Surrogate-model predictions

Calculations on zinc replacing a gallium atom next to an extra, interstitial oxygen atom in wurtzite GaN with ML-HSE06 yield a neutral-state association energy of 1.07 eV.
With ML-estimated HSE06, we obtain for the Mn_Al-Si_O complex in theta-Al2O3 a complex binding energy, Mn_Al(+1) + Si_O(+4) → Mn_Al–Si_O(+5) of -0.28 eV.
With estimated HSE06, we obtain for a Be_i interstitial beside Mg substituting for In in bixbyite In2O3 in Ia-3 a charge-neutral pair binding energy of 3.14 eV.
With ML-predicted HSE06, we obtain for Li substituting for Ga immediately neighbouring the V_Ga defect in monoclinic Ga2O3 an energy lowering upon pairing, Li_Ga(-2) + v_Ga(-3) → Li_Ga–v_Ga(-5) of -1.68 eV.
With ML-predicted HSE06, we obtain for the nearest-neighbour pair of B at a site normally held by Si and the Si monovacancy in β-Si3N4 a binding energy evaluated at mid-gap of -0.53 eV.
Calculations on Na on Sn's site next to interstitial H in rutile SnO2 with ML-predicted HSE06 yield a reaction energy gain for Na_Sn(0) + H_i(+1) → Na_Sn–H_i(+1) of 1.05 eV.
With ML-HSE06, we obtain for tin on the indium site next to an extra, interstitial potassium atom in zinc-blende InP a complex binding energy, Sn_In(+1) + K_i(+1) + 2 e⁻ → Sn_In–K_i(0) of -0.28 eV.
Calculations on the Ca_In-P_Ga complex in CuAu-type InGaAs2 (an ordered alloy) with ML-HSE06 yield a binding energy (positive if they attract) (Ca_In(-1) + P_Ga(+2) → Ca_In–P_Ga(+1)) of 0.66 eV.